Surrogate-model predictions

| crystal | theory | remark | work of separation [J m-2] |
|---|---|---|---|
| Cu3Au(100) with a Zr3Te(100) overlayer | ML-predicted r2SCAN+rVV10 | - | 2.9 |
| Ag(111) bonded to YAlO3(100) | ML-predicted r2SCAN+rVV10 | this method failed a lab check: a work of adhesion's change between two substrates | 0.9 |
| Pnma IrGe(011) on Fm-3m LaN(100) | ML-predicted r2SCAN+rVV10 | this method failed a lab check: work of separation | 2.1 |
| cubic CdSe(100) with a NaCl(100) overlayer | ML-predicted r2SCAN+rVV10 | - | 0.3 |
| TaAs2(20-1) with a Ti5Si4(001) overlayer | ML-predicted r2SCAN+rVV10 | - | 2.6 |
| LaYO3(001) with a Ti3AlN(100) overlayer | ML-predicted r2SCAN+rVV10 | this method failed a lab check: work of separation | 1.8 |
| BeO2H2(001) with a BaHCl(001) overlayer | ML-predicted r2SCAN+rVV10 | - | 0.6 |
| AlGaAs2(100) [zincblende (110)] with a KI(110) overlayer | ML-predicted r2SCAN+rVV10 | - | 0.4 |
| Fm-3m Cu(111) on R-3m RbTbSe2(10-11) | ML-predicted r2SCAN+rVV10 | this method failed a lab check: work of separation | 0.7 |
| Ti2GaN(0001) with a MgAu(111) overlayer | ML-predicted r2SCAN+rVV10 | - | 3.4 |
| HfPdSn(110) with a Cs2GeF6(110) overlayer | ML-predicted r2SCAN+rVV10 | - | 0.8 |
| Tl(0001) bonded to brookite-type TiO2(001) | ML-predicted r2SCAN+rVV10 | this method failed a lab check: a work of adhesion's change between two substrates | 0.5 |
| Cu3Au(111) bonded to PdCoO2(01−12) | ML-predicted r2SCAN+rVV10 | this method has passed no lab check, and failed one on pairs that react | 2 |
| BaAgP(10-10) with a TiRu(110) overlayer | ML-predicted r2SCAN+rVV10 | this method failed a lab check: work of separation | 1.8 |
| CuTe(001) with a Ti8C5(0001) overlayer | ML-predicted r2SCAN+rVV10 | - | 2.6 |
| hexagonal Co(10-11) with a Ni3N(10-11) overlayer | ML-predicted r2SCAN+rVV10 | - | 4 |